Estimates, from a fitted model

# ML-estimated atomic volume [Å³]; ML-estimated thermal conductivity k [W/(m K)]; ML-estimated Debye temperature [K]; ML-estimated shear modulus [gigapascals]; ML-estimated Young modulus [gigapascals]
NbH7B2C4Cl6 = 15.79, 2.17, 208, 5.3, 13.2
Ag6 Mg1 O4 = 14.92, 1.53, 207, 21, 57
Sr2MgAsP = 27.4, 1.57, 298, 30, 73
Al0.75In0.25CrO4F = 13.19, 3.40, 430, 34, 84
B2 O10 S1 Zn4 = 11.04, 2.34, 422, 35, 91
Sc5GeS5 = 19.75, 13.5, 449, 53, 129
CsZn3P3S11 = 24.3, 1.09, 242, 14, 35.7
Ge3 K4 Mg1 Se9 = 28.8, 0.67, 179, 11, 27.8
Zn0.95Pt0.05 = 14.87, 55, 314, 39, 110
Ba1 F7 I1 = 16.13, 0.74, 206, 12, 32.0
Sr5In2Bi6 = 34.5, 4.00, 146, 18, 45.2
As5 Cd2 Eu5 F1 = 25.7, 1.31, 225, 31, 75
Mo1 Nd1 O6 Sc1 (space group P21/c) = 13.01, 2.47, 427, 53, 140
Eu1 O6 Sb1 Sr2 = 14.25, 3.08, 405, 63, 164
Al1 I1 Zn2 = 24.2, 12.3, 204, 18, 47.0
Bi1 W1 = 22.2, 9.5, 190, 41, 107
Mo1 Pb3 S6 = 25.0, 0.75, 164, 13, 33.7
Ag2 F7 H1 Na3 Nb1 = 13.69, 0.84, 253, 17, 44.3
SmNiPb = 21.7, 9.6, 222, 38, 98
Bi2 Fe1 O5 Sr1 = 15.09, 1.37, 280, 40, 98
Cu1 P2 Zr1 = 15.85, 14.7, 423, 67, 172
Al2 Nd3 O12 Rh3 = 11.65, 3.66, 497, 80, 213
Ag1 Mg1 P1 = 17.99, 2.02, 324, 39, 99
F6 Ga1 Li1 Na2 (space group R-3m) = 11.25, 2.70, 434, 29, 71